InGa3N4 [P63mc], (10-10) surface by ML-r²SCAN → E_vac − E_VBM 5.49 eV
BiCaKF6 [No. 63], (010)-oriented surface by ML-r²SCAN → E_vac − E_VBM 6.75 eV
Y3GeN4H [I4/mcm], (101) surface by ML-r²SCAN → E_vac − E_VBM 4.76 eV
SrO [No. 225], (111)-oriented surface by ML-r²SCAN → E_vac − E_VBM 2.97 eV
MgB4O7 [No. 161], (11-20)-oriented surface by ML-r²SCAN → E_vac − E_VBM 7.39 eV
HfLi2Se3 [No. 12], (100)-oriented surface by ML-r2SCAN+rVV10 → E_vac − E_VBM 5.21 eV
IrSrO3 [No. 62], (121)-oriented surface by ML-r2SCAN+U → E_vac − E_VBM 5.05 eV
Zn6HgO7 [No. 164], (11-20)-oriented surface by ML-r2SCAN+U → E_vac − E_VBM 5.77 eV
Zr2MnO6 [Ibam], (011) surface by ML-r²SCAN → E_vac − E_VBM 6.88 eV
AlF3 [P21/m], (100) surface by ML-r2SCAN+U → E_vac − E_VBM 10.27 eV
rock-salt PmN, (100)-oriented surface by ML-r²SCAN (remark: 4f levels left out) → E_vac − E_VBM 3.13 eV
CuLi2Sb [No. 216], (110)-oriented surface by ML-r2SCAN+rVV10 → E_vac − E_VBM 3.44 eV
Bi2O2CN2 [No. 69], (113)-oriented surface by ML-r²SCAN → E_vac − E_VBM 4.99 eV
La4O4Te3 [No. 38], (100)-oriented surface by ML-r²SCAN → E_vac − E_VBM 4.32 eV
Zn2P2Se6 [No. 12], (111)-oriented surface by ML-r2SCAN+rVV10 → E_vac − E_VBM 5.71 eV
BeNa2SiO4 [No. 7], (101)-oriented surface by ML-r²SCAN → E_vac − E_VBM 5.38 eV
Zn2MgF6 [No. 136], (110)-oriented surface by ML-r²SCAN → E_vac − E_VBM 8.58 eV
Hg2BeTe2Se [Cmc21], (010) surface by ML-r2SCAN+rVV10 → E_vac − E_VBM 5.36 eV
Rb3As7 [P41], (110) surface by ML-r²SCAN → E_vac − E_VBM 3.69 eV
Be8Cd8O15S [No. 1], (3-10)-oriented surface by ML-r²SCAN → E_vac − E_VBM 5.91 eV
Sb2O5Zr [No. 39], (100)-oriented surface by ML-r²SCAN → E_vac − E_VBM 5.85 eV
Pb2CN2F2 [No. 164], (0001)-oriented surface by ML-r²SCAN → E_vac − E_VBM 5.86 eV
HfBa2O4 [No. 74], (120)-oriented surface by ML-r²SCAN → E_vac − E_VBM 3.68 eV
CrYLaO6 [No. 1], (001)-oriented surface by ML-r²SCAN → E_vac − E_VBM 6.93 eV
Pt2AlSe3Br5 [No. 5], (010)-oriented surface by ML-r2SCAN+rVV10 → E_vac − E_VBM 6.48 eV
Ta2SeS8 [No. 14], (10-1)-oriented surface by ML-r²SCAN → E_vac − E_VBM 5.45 eV
ordered Sn0.9375Si0.0625S2 [No. 166], (01-18)-oriented surface by ML-r²SCAN → E_vac − E_VBM 5.98 eV
Ga2ZnS4 [No. 82], (100)-oriented surface by ML-r²SCAN → E_vac − E_VBM 6.51 eV
Bi4P2Se3 [No. 164], (0001)-oriented surface by ML-r2SCAN+D4 → E_vac − E_VBM 5.93 eV
NH4AuWSe4 [I-4], (301) surface by ML-r2SCAN+rVV10 → E_vac − E_VBM 5.31 eV
WV2Bi2Fr2O12 [No. 15], (010)-oriented surface by ML-PBEsol → E_vac − E_VBM 5.73 eV
Zr2Y2O5S2 [No. 139], (001)-oriented surface by ML-r2SCAN+U → E_vac − E_VBM 6.92 eV